Compound  Theory  Work of separation without relaxation [J/m^2]
titanium carbide (100) contact to single-layer lead iodide  ML-r2SCAN+rVV10  0.28
monolayer ZrS3 on TiC(100)  ML-r2SCAN+rVV10  0.43
niobium nitride (100) contact to single-layer molybdenum disulfide  ML-r2SCAN+rVV10  1.23
monolayer GeS on Pt(111)  ML-r2SCAN+rVV10  2.30
monolayer HfSe2 on CoSi2(110)  ML-r2SCAN+rVV10  0.56
tin(101) contact to single-layer platinum disulfide  ML-r2SCAN+rVV10  0.48
tin(100) contact to single-layer α-In2Se3 (octahedral indium down)  ML-r2SCAN+rVV10  0.46
rhodium(111) contact to single-layer WSSe (S side down)  ML-r2SCAN+rVV10  1.43
rhodium(100) contact to single-layer palladium disulfide  ML-r2SCAN+rVV10  2.53
monolayer MoSi2N4 on Os(10-10)  ML-r2SCAN+rVV10  0.54
gold(110) contact to single-layer WSSe (S side down)  ML-r2SCAN+rVV10  0.76
Td-WTe2 contact to single-layer α-In2Se3 (octahedral indium down)  ML-r2SCAN+rVV10  0.27
monolayer MoSSe (S side down) on Sn(101)  ML-r2SCAN+rVV10  0.41
rhodium ditelluride contact to single-layer tin diselenide  ML-r2SCAN+rVV10  0.33
titanium nitride (100) contact to single-layer zirconium triselenide  ML-r2SCAN+rVV10  1.37
monolayer PdS2 on Pt(100)  ML-r2SCAN+rVV10  1.92
iron(110) contact to single-layer bismuth oxybromide  ML-r2SCAN+rVV10  0.62
zirconium silicon selenide contact to single-layer zirconium trisulfide  ML-r2SCAN+rVV10  0.30
tin(101) contact to single-layer antimonene  ML-r2SCAN+rVV10  0.44
palladium ditelluride contact to single-layer platinum ditelluride  ML-r2SCAN+rVV10  0.43
thallium(10-10) contact to single-layer palladium disulfide  ML-r2SCAN+rVV10  0.47
ruthenium(10-10) contact to single-layer α-In2Se3 (tetrahedral indium down)  ML-r2SCAN+rVV10  4.29
aluminum(111) contact to single-layer MoSSe (S side down)  ML-r2SCAN+rVV10  0.47
monolayer GeSe on Au(110)  ML-r2SCAN+rVV10  1.11